Estimates from a network trained on simulations for known or invented materials:

Calculations on rhombohedral As2 Ba1 C2 O2 (space group R-3c) (calculated at 300 K) with ML-DFT-r2SCAN yield a phonon frequency below which 50% of the heat is carried of 32.5 cm-1.